Estimates for ideal, clean interfaces

Within ML-estimated r²SCAN+rVV10, Im-3m Li(100) on Pm-3m HfRu(110) is found to have a work of separation per unit area of 2.11 J m⁻².
Within ML-estimated r²SCAN+rVV10, hexagonal beryllium (0001) covered by L12 HfIr<sub>3</sub> (100) is found to have a work of separation per unit area of 5.36 J m⁻².
NaTl-type LiGa (111) covered by cubic ZrRu (110) was studied in ML-estimated r²SCAN+rVV10, where its work of separation per unit area equals 2.1 J m⁻².
tetragonal Mo<sub>3</sub>B<sub>2</sub> (100) covered by Heusler Co<sub>2</sub>FeSi (110) was studied in ML-estimated r²SCAN+rVV10, where its work of separation per unit area equals 4.87 J m⁻².
cubic TmMg (100) covered by rhombohedral bismuth (0001) was studied in ML-estimated r²SCAN+rVV10, where its work of separation per unit area equals 1.86 J m⁻².
Within ML-estimated r²SCAN+rVV10, orthorhombic lanthanum ferrite (110) covered by ilmenite-type calcium stannate (0001) is found to have a work of separation per unit area of 1.36 J m⁻².
Within ML-estimated r²SCAN+rVV10, P6/mmm TaB2(10-11) on Im-3m Ta(110) is found to have a work of separation per unit area of 4.52 J m⁻².
cubic TbHg (100) covered by cubic SrTl (100) was studied in ML-estimated r²SCAN+rVV10, where its work of separation per unit area equals 2.17 J m⁻².
Within ML-estimated r²SCAN+rVV10, zinc-blende beryllium telluride (111)A covered by orthorhombic Ag<sub>2</sub>BaSnS<sub>4</sub> (100) is found to have a work of separation per unit area of 0.84 J m⁻².
Within ML-estimated r²SCAN+rVV10, monoclinic tantalum diarsenide (20-1) covered by hexagonal Hf<sub>5</sub>Al<sub>3</sub>N (10-10) is found to have a work of separation per unit area of 2.99 J m⁻².
tetragonal thallium indium diselenide (110) covered by fluorite-type PtIn<sub>2</sub> (111) was studied in ML-estimated r²SCAN+rVV10 (remark: this method failed a lab check: work of separation), where its work of separation per unit area equals 0.86 J m⁻².
Within ML-estimated r²SCAN+rVV10, fcc aluminum (100) covered by trigonal IrGe<sub>4</sub> (10-10) is found to have a work of separation per unit area of 1.97 J m⁻².
Within ML-estimated r²SCAN+rVV10, stannite Cu<sub>2</sub>CdGeTe<sub>4</sub> (110) covered by rhombohedral KSmS<sub>2</sub> (10-14) is found to have a work of separation per unit area of 0.49 J m⁻².
A15 Nb<sub>3</sub>Au (111) covered by rhombohedral Bi<sub>4</sub>Se<sub>3</sub> (0001) was studied in ML-estimated r²SCAN+rVV10, where its work of separation per unit area equals 2.76 J m⁻².
hexagonal lead iodide (0001) [4H polytype] covered by orthorhombic copper monotelluride (001) was studied in ML-estimated r²SCAN+rVV10 (remark: this method failed a lab check: work of separation), where its work of separation per unit area equals 0.2 J m⁻².
orthorhombic Sr<sub>3</sub>Sn<sub>2</sub>O<sub>7</sub> (100) covered by trigonal barium zincate (01-12) was studied in ML-estimated r²SCAN+rVV10, where its work of separation per unit area equals 1.03 J m⁻².
Within ML-estimated r²SCAN+rVV10, P4/mmm TiAl(110) on Pm-3m SrHg(111) is found to have a work of separation per unit area of 1.68 J m⁻².
the strontium (001)/silica (0001) (quartz structure) interface was studied in ML-estimated r²SCAN+rVV10 (remark: this method failed a lab check: a work of adhesion's change between two substrates), where its interface separation energy equals 0.32 J m⁻².
Within ML-estimated r²SCAN+rVV10, C2/m Nb2Se(001) on P63/mmc GaS(0001) (remark: this method failed a lab check: work of separation) is found to have a work of separation per unit area of 0.45 J m⁻².
R-3 Y6WO12(01-12) on F-43m ZnS(110) was studied in ML-estimated r²SCAN+rVV10, where its work of separation per unit area equals 1.06 J m⁻².
silica (101) [P4<sub>1</sub>2<sub>1</sub>2] covered by C15 MgCu<sub>2</sub> (111) was studied in ML-estimated r²SCAN+rVV10 (remark: this method failed a lab check: work of separation), where its work of separation per unit area equals 2.85 J m⁻².
Within ML-estimated r²SCAN+rVV10, hexagonal thulium (0001) covered by cubic TbHg (110) is found to have a work of separation per unit area of 2.4 J m⁻².
Within ML-estimated r²SCAN+rVV10, bcc sodium (110) covered by hexagonal titanium diboride (10-11) is found to have a work of separation per unit area of 1.35 J m⁻².
Within ML-estimated r²SCAN+rVV10, rhombohedral sodium yttrium sulfide (0001) covered by rhombohedral RbDyS<sub>2</sub> (11-20) is found to have a work of separation per unit area of 0.68 J m⁻².